Rough figures, taken from calculations and perturbed at random.

If approximate r2SCAN+rVV10 is used for Cr(111) on top of rhombohedral Al2O3(0001) (remark: this method failed a lab check: work of separation), the resulting work of separation is about 2.11 J m-2.
The approximate r2SCAN+rVV10 functional places the work of separation for P63/mmc Hf3Al3C5(0001) on C2/m NbTe2(20-1) at about 1.34 J m-2.
Approximate r2SCAN+rVV10 work of separation for PrPt2(100) on top of MgCu2(100): about 2.8 J m-2.
Method: approximate r2SCAN+rVV10; property: work of separation; structure: Pmc21 ScAlN2(010) [wurtzite (10-10)] on Pm-3m CsCl(110); value: about 0.02 J m-2.
Checked the approximate r2SCAN+rVV10 work of separation for I222 Ag2BaSnS4(001) on F-43m InSb(110) and got about 0.30 J m-2.
As for Ti-terminated Ti2AlN(0001) covered by K(110), the work of separation with approximate r2SCAN+rVV10 comes out at 0.99 J m-2.
With approximate r2SCAN+rVV10, the work of separation for I41md NbP(001) on Cmcm Sr2Ta2O7(010) (remark: this method failed a lab check: work of separation) is about 0.83 J m-2.
Within approximate r2SCAN+rVV10, the work of separation for NiSi(011) covered by NiAl(110) comes to 2.5 J m-2.
The approximate r2SCAN+rVV10 number for the work of separation of W2C(111) covered by W(110) is about 4.97 J m-2.
The predicted work of separation for AlP(110) on top of tetragonal PbTiO3(100), using approximate r2SCAN+rVV10, is 1.19 J m-2.
Next is CuBS2(101) on top of BaMoO4(101), where approximate r2SCAN+rVV10 puts the work of separation at 0.56 J m-2.
For a system consisting of Pd13Te3(100) on top of SrS(100) (remark: this method failed a lab check: work of separation), the approximate r2SCAN+rVV10 work of separation is about 1.41 J m-2.
Within approximate r2SCAN+rVV10, the work of separation for Ir(110) on top of InSb(110) (remark: this method failed a lab check: work of separation) comes to about 2.76 J m-2.
The work of separation that approximate r2SCAN+rVV10 assigns to YBO3(100) on top of HfSiO4(101) is 2.24 J m-2.
Using approximate r2SCAN+rVV10, we find that the work of separation for CuS2(110) on top of CdTe(110) (remark: this method failed a lab check: work of separation) is about 0.72 J m-2.
For a system consisting of TaS2(0001) on top of ZrB2(10-11), the approximate r2SCAN+rVV10 work of separation is 2.1 J m-2.
The short answer is that the approximate r2SCAN+rVV10 work of separation for AlInP2(100) [zincblende (110)] on top of hexagonal BN(0001) is about 0.19 J m-2.
